# A fitted model's guesses for materials that may not exist

When orthorhombic BiGaO3(010) covered by cubic GaAs(111)A is calculated with ML-r2SCAN+rVV10 with HSE06 band edges, the valence offset (film less substrate) is 2.28 eV.

When Br solute in Cu at 550 K is calculated with ML-r²SCAN, the free energy of segregation to grain boundaries is -1.14 eV.

We ran ML-r²SCAN on Ru3H2 (110) (space group Immm) and found that its surface energy is 1.92 J/m2.

When Ba4Ru2PbO8 (space group I-4m2) is calculated with ML-HSE, the formation energy is -1.95 eV/atom.

When Mn11Zn3Ga2Ge8 (0001) (space group R-3m) is calculated with ML-r²SCAN, the surface energy is 1.02 J/m2.

When CaMoTeO6 (101) (space group P21212) (from the bulk band edges) is calculated with ML-HSE, the ionization energy is 7.44 eV.

When Hf2TiBi (space group P4/mmm) is calculated with ML-r²SCAN, the plasma frequency is 3.09 eV.

We ran ML-r²SCAN on FeNiB (101) (space group P4/mbm) and found that its work function is 4.65 eV.

When RbTl2ClF8 (space group I-4m2) is calculated with ML-r²SCAN, the hole mass is 9.2 m_e.

We ran ML-r²SCAN on Na solute in Al at 550 K and found that its free energy of segregation to grain boundaries is -0.81 eV.

We ran ML-r2SCAN+rVV10 on MgAl2SiP4 (space group Pmc21) and found that its mean electron effective mass is 0.44 m_e.

When cubic TiW(111) [bcc (111)] on an orthorhombic Cu2MgSiSe4(110) substrate is calculated with ML-r2SCAN+rVV10 with HSE06 band edges (remark: this method failed a lab check), the electron barrier is 0.99 eV.

We ran ML-r2SCAN+rVV10 on Mg2Pt3In (space group P4/mmm) and found that its bulk modulus is 151 GPa.

We ran ML-HSE on Gly (space group P21) and found that its electronic permittivity is 2.36.

When Sr4AgAl (space group P4/mmm) is calculated with ML-r²SCAN, the predicted band gap is 0.00 eV.

When aluminum dissolved at low concentration in indium (space group Fm-3m) is calculated with ML-r²SCAN, the heat of solution from its element is 0.51 eV.

We ran ML-r²SCAN on Rh2NbGa (110) (space group Fm-3m) and found that its surface energy is 1.54 J/m2.

When a LaRu2/GaN(000-1) stack is calculated with ML-r2SCAN with HSE06 band edges (remark: this method failed a lab check), the electron barrier is 1.49 eV.

We ran ML-r2SCAN+rVV10 on Mg5Cd8In10Hg12Se40 (space group Cm) and found that its mean lattice thermal conductivity with one isotope of each element at 300 K by the Boltzmann equation in r2SCAN is 0.57 W/(m K).

When SrGe(AsO4)2 (101) (space group C2/m) is calculated with ML-r²SCAN, the ionization energy is 7.76 eV.

When diffusion of interstitial Al in YAl3As4 (space group P-43m) (ion charge: 3, path: the easiest) is calculated with ML-r2SCAN on a learned potential's paths, the migration barrier is 0.86 eV.

We ran ML-r2SCAN+rVV10 on POI2Br (space group C2/m) and found that its predicted band gap is 1.85 eV.

We ran ML-r2SCAN+rVV10 with HSE06 band edges on orthorhombic Sb2S3(100) covered by tetragonal Ba2ZnN2(110) and found that its valence offset (film less substrate) is 0.76 eV.

We ran ML-r2SCAN with HSE06 band edges on VNi2 on Ge(110) (remark: this method failed a lab check) and found that its electron barrier is 0.53 eV.